Ti3Ir in Pmm2 by ML-r2SCAN meta-GGA → −Re(ε)/Im(ε) at a wavelength of 633 nm 0.09
Cd₅Na₇ in C2/m, no. 12 by ML-r2SCAN+rVV10 → −Re(ε)/Im(ε) at a wavelength of 633 nm 1.95
Au₃Ir₂Cr₃ in P6̄2m, no. 189 by ML-r2SCAN meta-GGA → −Re(ε)/Im(ε) at a wavelength of 633 nm 0.14
CuPdIrSc in F4̄3m, no. 216 by ML-r2SCAN meta-GGA → −Re(ε)/Im(ε) at a wavelength of 633 nm 0.21
Al₂Zn₂Rh₇ in Imm2, no. 44 by ML-r2SCAN meta-GGA → −Re(ε)/Im(ε) at a wavelength of 633 nm 0.33
Nb2AlRu in P4/mmm by ML-r2SCAN meta-GGA → −Re(ε)/Im(ε) at a wavelength of 633 nm 0.08
Sc2ZnCu3Pt in I-4m2 by ML-r2SCAN meta-GGA → −Re(ε)/Im(ε) at a wavelength of 633 nm 0.16
GaCo₄Hf in F4̄3m, no. 216 by ML-r2SCAN meta-GGA → −Re(ε)/Im(ε) at a wavelength of 633 nm 0.13
Sn₄Pt₃FeSr₂ in P4̄m2, no. 115 by ML-r2SCAN meta-GGA → −Re(ε)/Im(ε) at a wavelength of 633 nm 0.45
Pt₂Ni₇Zn₁₄Mg₆ in Fm3̄m, no. 225 by ML-r2SCAN meta-GGA → −Re(ε)/Im(ε) at a wavelength of 633 nm 0.53
Sb₃Te₇ in R3̄m, no. 166 by ML-r2SCAN+rVV10 → −Re(ε)/Im(ε) at a wavelength of 633 nm 0.63
ZnBeLa in P6̄2m, no. 189 by ML-r2SCAN meta-GGA → −Re(ε)/Im(ε) at a wavelength of 633 nm 0.29